The ML-estimated electrical resistivity of Co1.125Li0.125Ge (room temperature) is 92 μΩ cm.

The ML-estimated electrical resistivity of Tl0.8Pb0.2 (room temperature) is 182 μΩ cm.